Machine-learning estimates for possibly hypothetical materials (not first-principles results):

We ran ML-r2SCAN, from the Fermi surface on Ca3Hf6Ag3Sn8 (R3m, #160) and found that its average plasma frequency ωp is 1.9 eV.
We ran ML-r²SCAN on BiScMg2Au4 (P4/mmm, #123) and found that its plasma frequency ωp is 5.4 eV.
When LaRh3B (Pm-3m) is calculated with ML-r²SCAN, the plasma frequency ωp is 3.8 eV.
When Pt2AlGe (P2_1/c, #14) is calculated with ML-r²SCAN, the plasma frequency ωp is 4.2 eV.
We ran ML-r²SCAN on HfGeAs (C2/m, #12) and found that its plasma frequency ωp is 4.1 eV.
We ran ML-r²SCAN on Se4Co3 (R-3m) and found that its ħω_p (r²SCAN) is 2.4 eV.
We ran ML-r²SCAN on Y2Rh2Si (C2/c, #15) and found that its plasma frequency ωp is 2.8 eV.
When Sr3NiIn10 (Pmmm, #47) is calculated with ML-r²SCAN, the plasma frequency ωp is 3.8 eV.
We ran ML-r²SCAN on Zr2Hf3Ni (P6_3/mmc, #194) and found that its plasma frequency ωp is 2.6 eV.
When Ti5Bi (Cmmm, #65) is calculated with ML-r²SCAN, the plasma frequency ωp is 1.9 eV.
We ran ML-r²SCAN on CaTi2NiRu2Zn2 (P-3m1, #164) and found that its plasma frequency ωp is 3.3 eV.
We ran ML-r2SCAN+rVV10, from the Fermi surface on In3S2 (P-3m1) and found that its average plasma frequency ωp is 3.2 eV.